Estimates, from a fitted model

Columns: ML-estimated enthalpy of formation from the elements [eV/atom]; ML-estimated room-temperature thermal conductivity [W/(m K)]; ML-estimated mean atomic volume [Å³]; ML-estimated temperature of fusion [K]
ReGeO4 -1.7 8.5 10.5 1491
Hf3Se5 (P2/c) -1.5 7.4 23 1898
Na6ZnSi2 -0.11 1.25 26 815
K2PbBr6 -1.3 0.478 34 700
LaAl0.51Zn2.49 -0.42 14.3 21 1244
CaO2 -2.3 5.5 12.2 1671
Sc5S4Sn -1.9 17.7 18.9 2210
BaCl2H12O6 -1.3 1.32 11.1 538
K2H4SeBr2O4 -1.2 0.77 17.2 516
Br4Pt (Pbca, no. 61) -0.35 1.48 29 486
In2SbSe2 -0.48 1.43 31 989
AsRu3 -0.10 9.3 14.0 1647
SrV3Ni5O15 -2.0 3.47 11.2 1600
ZrGe (Fm-3m) -0.9 18.5 18.8 2308
Sc3Bi2Se5I5 -1.1 0.84 32 1151
AlFePO5 -2.6 3.04 12.5 1464
CoBr2O6 -0.27 2.49 14.7 583
LuScO2F2 -4.1 2.90 11.9 2071
Ag6Co(TeO5)2 -0.76 1.42 13.4 1102
RbBrO4 -0.50 1.49 18.1 559
Co3N2 0.00 9.8 9.4 1331
Ga2N6 0.31 10.1 13.1 739
RuH4NCl4 -0.63 1.86 15.1 501
Ca3Gd2Ru3F24 -3.1 1.33 14.2 998